# Estimates from a network trained on simulations for known or invented materials (not first-principles results)

At the ML-r²SCAN+rVV10 level, Dy(0001) with a Ge4As2Te7(0001) overlayer (remark: this method failed a lab check) shows a W_sep of 2.1 J m-2. According to ML-r²SCAN+rVV10, Fm-3m RbBr(100) on Fm-3m KBr(100) (remark: this method failed a lab check) has a W_sep of 0.3 J m-2. At the ML-r²SCAN+rVV10 level, Fm-3m TiC(100) on C2/c Nb2O5(001) (remark: this method failed a lab check) shows a W_sep of 1.0 J m-2. According to ML-r²SCAN+rVV10, TaB2(0001) with a NiAs(10-10) overlayer (remark: this method failed a lab check) has a W_sep of 3.4 J m-2. According to ML-r²SCAN+rVV10, Fm-3m TiN(100) on P-43m Cu3TaS4(100) (remark: this method failed a lab check) has a W_sep of 1.0 J m-2. At the ML-r²SCAN+rVV10 level, InGaSb2(001) [zincblende (100)] with a LaRh(010) overlayer (remark: this method failed a lab check) shows a W_sep of 1.7 J m-2. At the ML-r²SCAN+rVV10 level, ZnTe(100) with a Na2PtO2(001) overlayer (remark: this method failed a lab check) shows a W_sep of 0.7 J m-2. According to ML-r²SCAN+rVV10, SnO2(100) with a CdO(100) overlayer, coincidence cell 3 (remark: this method failed a lab check) has a W_sep of 1.0 J m-2. At the ML-r²SCAN+rVV10 level, Th(111) with a ZrIr3(110) overlayer (remark: this method failed a lab check) shows a W_sep of 5.1 J m-2. According to ML-r²SCAN+rVV10, AuSn(10-11) with a BaZnO2(10-10) overlayer, coincidence cell 3 (remark: this method failed a lab check) has a W_sep of 1.5 J m-2. At the ML-r²SCAN+rVV10 level, Pnnm RuAs2(001) on I-42d CuInS2(101) (remark: this method failed a lab check) shows a W_sep of 1.4 J m-2. According to ML-r²SCAN+rVV10, P4/mmm FePt(001) on I-42d CoScTe2(001) (remark: this method failed a lab check) has a W_sep of 2.1 J m-2. At the ML-r²SCAN+rVV10 level, I41/amd TiO2(112) on P6/mmm TiB2(10-12) (remark: this method failed a lab check) shows a W_sep of 2.6 J m-2. At the ML-r²SCAN+rVV10 level, Pm-3m KMnF3(110) on P213 ZrOS(110) (remark: this method failed a lab check) shows a W_sep of 1.4 J m-2. At the ML-r²SCAN+rVV10 level, Cmcm CrB(021) on I-42d CuBSe2(110) (remark: this method failed a lab check) shows a W_sep of 2.3 J m-2. According to ML-r²SCAN+rVV10, ZrAl3(001) with a rhombohedral LaAlO3(01-12) overlayer (remark: this method failed a lab check) has a W_sep of 1.9 J m-2. At the ML-r²SCAN+rVV10 level, ScAlN2(110) [wurtzite (10-10)] with a BaHCl(001) overlayer (remark: this method failed a lab check) shows a W_sep of 0.7 J m-2. According to ML-r²SCAN+rVV10, PrNbO4(010) with a ZnF2(101) overlayer (remark: this method failed a lab check) has a W_sep of 1.2 J m-2. At the ML-r²SCAN+rVV10 level, ZnGa2O4(110) with a GdScO3(100) overlayer (remark: this method failed a lab check) shows a W_sep of 2.6 J m-2. At the ML-r²SCAN+rVV10 level, P63mc CuI(11-20) on I-42d HgSnAs2(100) (remark: this method failed a lab check) shows a W_sep of 0.5 J m-2. At the ML-r²SCAN+rVV10 level, InP(110) with a tetragonal ZrO2(001) overlayer (remark: this method failed a lab check) shows a W_sep of 0.6 J m-2. According to ML-r²SCAN+rVV10, InGaAs2(112) [zincblende (110)] with a Sr3SnO(110) overlayer, coincidence cell 2 (remark: this method failed a lab check) has a W_sep of 1.0 J m-2. At the ML-r²SCAN+rVV10 level, Cu2ZnGeSe4(101) with a TiN(100) overlayer (remark: this method failed a lab check) shows a W_sep of 1.0 J m-2. According to ML-r²SCAN+rVV10, SrCeN2(10-14) with a PbTe(100) overlayer (remark: this method failed a lab check) has a W_sep of 0.7 J m-2.